Properties predicted by machine learning for real and hypothetical materials (not first-principles results)

Compound	Symmetry	System	Functional	Remark	Result
F1 Nb1 S2	No. 160	-	ML-r2SCAN	-	clamped-ion permittivity ε_∞ computed with the r2SCAN functional 7.18
TcPt8	I4/mmm	-	ML-r2SCAN	-	unscreened plasma frequency 5.59 eV
Br1 Ce1 Cl11 Rb7 Tl1	No. 26	-	ML-r2SCAN+rVV10	-	predicted energy band gap 0.84 eV
ErCuIn	P-62m	-	ML-r2SCAN	-	formation energy -0.49 eV/atom
Ti3W13	Imma	-	ML-r2SCAN	-	unscreened plasma frequency 5.23 eV
Ge2 Mg1 Se5	No. 206	-	ML-r2SCAN+rVV10	-	formation energy -0.54 eV/atom
InAs–In₀.₅Ga₀.₅As₀.₈₇₅Sb₀.₁₂₅ heterointerface, coherently strained to (001)-oriented InP	-	-	ML-HSE06+SOC	this method failed a lab check	band offset VBM(InAs) − VBM(In₀.₅Ga₀.₅As₀.₈₇₅Sb₀.₁₂₅) -0.02 eV
Pd₂BiNb₂ in bilayer form	-	-	ML-r2SCAN+rVV10	this method failed a lab check	work of adhesion 0.452 J/m²
Ru4 Sb12 Zn1	No. 204	-	ML-r2SCAN	without LO-TO splitting	highest phonon wavenumber at q = 0 (without LO–TO splitting) 225 cm-1
interface between MoNi₄ and β-Ga₂O₃(2̄01)	-	-	ML-r2SCAN	-	areal energy density of the interface 2.12 J/m²
TlZn2InSe4	Pmn21	-	ML-r2SCAN+rVV10	-	formation energy -0.68 eV/atom
amorphous Si₂₃Ge₃₁Te₄₆	-	-	ML-r2SCAN+rVV10	a learned potential made the glass	modulus of elasticity 31.4 GPa
O9 Sc1 Tl3 Y2	No. 173	(213̄0) surface plane	an ML model of the study of adsorption in HSE06 (starting from r2SCAN's structures)	-	OH adsorption energy (HSE06) 1.41 eV
amorphous Sb₂₀Ag₂₇Se₅₃	-	-	ML-r2SCAN+rVV10	a learned potential made the glass	modulus of elasticity 27.8 GPa
1L-ZrSe₂ supported on Ir(111)	-	-	ML-r2SCAN+rVV10 with HSE06 band edges	this method failed a lab check	φ_Bn 0.47 eV
As5 Ga3 Ge1 La2 Ra2	No. 1	-	ML-r2SCAN	-	effective mass of a hole (m*_h) 0.63 m0
alpha-KYW₂O₈	-	-	ML-DD-r2SCANH with spin-orbit coupling	-	predicted energy band gap 6.14 eV
amorphous 61.5SnO₂–28.6SiO₂–9.9In₂O₃ (mol%)	-	-	ML-r2SCAN+rVV10	a learned potential made the glass	gravimetric density 5.51 g/cm^3
Mn	No. 217	dilute Cr impurity	ML-r2SCAN	-	enthalpy of dissolution of the solute from its elemental form -0.16 eV
Al1 Au3 Ti2	No. 65	-	ML-r2SCAN	-	rigidity modulus 51 GPa
cubic MgO(100) on a trigonal AgScSe₂(101̄2) substrate	-	-	ML-r2SCAN+rVV10 with HSE06 band edges	-	band offset VBM(MgO) − VBM(AgScSe₂) -2.27 eV
cubic CeO₂(111) on a hexagonal K₃As(0001) substrate	-	-	ML-r2SCAN+rVV10 with HSE06 band edges	-	band offset VBM(CeO₂) − VBM(K₃As) -2.61 eV
interface between LaSn₃ and Ge(001)	-	-	ML-r2SCAN	-	areal energy density of the interface 0.28 J/m²
Co4 Nb4 Si7	No. 139	(001) surface plane	ML-r2SCAN	-	work function Φ 4.36 eV
CaCuS2	P4/mmm	-	ML-r2SCAN	-	direction-averaged coefficient of linear thermal expansion (CLTE) at 300 K 18.9 ppm/K
Mg1 Se1	No. 186	vanadium-on-Mg substitution	ML-r2SCAN+rVV10 with HSE06 band edges	further charges may be stable	E(+1/0) - E_VBM 1.93 eV
HfTiW4	F-43m	-	ML-r2SCAN	-	unscreened plasma frequency 4.62 eV
Al1 Cl6 Mn1	No. 5	(201̄) surface plane	ML-r2SCAN+rVV10	-	surface energy per unit area 0.17 J/m²
In1 O9 P3	No. 166	(101̄1) surface plane	ML-r2SCAN+rVV10	-	IP 7.13 eV
Cu1 P2 S2 Y3	No. 115	-	ML-HSE06	-	predicted energy band gap 0.61 eV
Ag6 Cu2 Si2 Zn3	No. 215	(210) surface plane	ML-r2SCAN	-	surface energy per unit area 0.95 J/m²
amorphous As₁₄Al₆Se₄₆Te₃₄	-	-	ML-r2SCAN with HSE06's shift	a learned potential made the glass; this method failed a lab check	predicted E_Tauc 0.90 eV